Estimates for ideal, clean interfaces

## NbAs(001) grown on DyCl3(010)
ML-estimated r2SCAN+rVV10 results
remark: this method failed a lab check: work of separation
ideal work of separation (W_sep): 1.1 J/m²

## V5Si3(110) grown on PtSb(10-10)
ML-estimated r2SCAN+rVV10 results
ideal work of separation (W_sep): 3.02 J/m²

## Ta5B6(010) grown on LaZn5(11-21)
ML-estimated r2SCAN+rVV10 results
ideal work of separation (W_sep): 3.53 J/m²

## AuSn4(001) grown on ZrPtGe(001)
ML-estimated r2SCAN+rVV10 results
ideal work of separation (W_sep): 2.12 J/m²